Compound; Symmetry; Case; Theory; Remark; Result
monoclinic CaY8Ni3F32; C2/m, no. 12; -; ML-r2SCAN+U; -; mh* 26.3 m_e
HfV2Co; P4mm; neutral V vacancy, V-rich; ML-r2SCAN meta-GGA; -; formation enthalpy 2.27 eV
single-layer SnS in contact with VN(100); -; -; ML-r2SCAN+rVV10; -; Wad (unrelaxed) 0.66 J/m2
monoclinic PrHf2Sb3Au; P21/m, no. 11; -; ML-r2SCAN meta-GGA; 4f levels left out; predicted band gap Eg 0.00 eV
rhombohedral La3Ag2Al7; R-3m, no. 166; -; ML-r2SCAN meta-GGA; without LO-TO splitting; ω_max(Γ) 344 cm-1
orthorhombic ZnBiO2Cl (110); Cmcm, no. 63; from the bulk band edges; ML-r2SCAN meta-GGA; -; VBM depth below vacuum 6.41 eV
Li2Zn4Se5; I-4; -; ML-r2SCAN meta-GGA; -; compression modulus 53 GPa
orthorhombic PtGeS; Pca21, no. 29; for T = 300 K; ML-r2SCAN meta-GGA; -; lattice thermal conductivity κ_pure of isotopically pure material 23.8 W/(m K)
triclinic CoRu11O48; P1, no. 1; -; ML-HSE06 hybrid DFT; -; enthalpy of formation -0.51 eV/atom
trigonal CaSnLa2Ga2O8 (0001); P3, no. 143; -; ML-r2SCAN meta-GGA; -; surface energy γ 0.72 J/m2
monoclinic Cs2YScTe4; P2/m, no. 10; Y_i defect; ML-r2SCAN+rVV10 with HSE06 band edges; further charges may be stable; (+/0) CTL above the VBM 1.59 eV
tetragonal YSi2(001) on Co2Al9(001); -; -; ML-r2SCAN+rVV10; this method failed a lab check; work per unit area to separate the interface into two free surfaces 2.64 J/m2